Output of a DFT surrogate for materials that may not exist (not first-principles results).

ML-r2SCAN+rVV10 run on (0001) In₂CF₂ surface in R3̄m, #166, from the bulk band edges finished: electron affinity (EA) = 4.82 eV
ML-r2SCAN run on ThSc₃Pd₄ in P4/mmm, #123 finished: √⟨v_F²⟩ = 5.40 ×10⁵ m/s
ML-r2SCAN run on YPd₂Zn in R3̄m, #166 finished: average imaginary part of the interband relative permittivity (800–2500 nm) = 30.0
ML-r2SCAN+rVV10 shifted to the HSE06 gap run on Rb₂Mg₆Bi₅SbSe₂ in P1, #1 finished: double refraction for 589 nm light = 0.34
ML-r2SCAN run on Na3Cu3P2S8 in P1 finished: lattice vibrational free energy at 200 K = 18.3 meV/atom
ML-r2SCAN run on NaY₄S₆ in Cmcm, #63 finished: optical reflectivity R at 650 nm = 10.4 %
ML-r2SCAN+rVV10 run on C₁₀H₈Br₂O₆V₂Zn in P1̄, #2 finished: dE_g/dP = -67 meV/GPa
ML-r2SCAN+rVV10 shifted to the HSE06 gap run on C₂₈H₂₈Au₂O₄ in P1̄, #2 finished: direct absorption edge (α = 10 μm⁻¹) = 3.86 eV
ML-r2SCAN run on NaRhO2 in R-3m finished: m_n* parallel to the (001) plane = 0.89 m_e
ML-r2SCAN run on CuGe₂C₃ in Cc, #9 finished: lattice vibrational free energy at 50 K = 81.8 meV/atom
ML-r2SCAN shifted to the HSE06 gap run on CaAl₂Si₂O₈ in C2/c, #15 finished: n(589 nm) = 1.57
ML-r2SCAN run on Ca₂MnRuSi₂ in P4̄m2, #115 finished: average imaginary part of the interband relative permittivity (800–2500 nm) = 19.9
ML-r2SCAN with HSE06 band edges run on LaS₂O₃ in Cc, #9, Cl_O, in the growth that favours it most (remark: further charges may be stable) finished: formation energy at the VBM for charge state +1 = 0.06 eV
ML-r2SCAN run on CrAl2Pd9 in P4/mmm finished: total DOS at the Fermi energy calculated with SOC = 0.82 per eV per atom
ML-r2SCAN run on HfAl₄C₄ in R3m, #160 finished: transverse acoustic velocity = 4.88 km/s
ML-r2SCAN run on Th8Zr3V3W2 in P21/m finished: light transmittance τ_v of a 10 nm layer = 16.4 %
ML-r2SCAN run on NiMo₂ in I4/mmm, #139 finished: solar absorptance α_s (opaque) = 33.5 %
ML-r2SCAN run on Ca16Cu3Ir6Pt2Au in R-3m finished: plasmonic figure of merit −ε′/ε″ at 633 nm = 0.15
ML-r2SCAN+rVV10 and r2SCAN run on NiAlAsSe in R3m, #160 finished: maximum clamped-film piezoelectric constant e_31,f = 0.195 C/m2
ML-HSE06 run on NbSbO₄ in C2/c, #15 finished: RI = 2.33
ML-r2SCAN+rVV10 shifted to the HSE06 gap run on TlCaScF₆ in P3̄1c, #163 finished: coefficient of direct absorption for 589 nm light = 0.0 per μm
ML-r2SCAN run on Ba2AuIn7 in C2/m finished: interband contribution to ε_2 at 5 eV = 4.04
ML-r2SCAN run on Li4Ir3 in R3 finished: magnitude of the spin polarisation P at the Fermi energy = 4.3 %
ML-r2SCAN run on V₃W₂Mo₃ in Pmmm, #47 finished: ε_1 at 633 nm = -2.1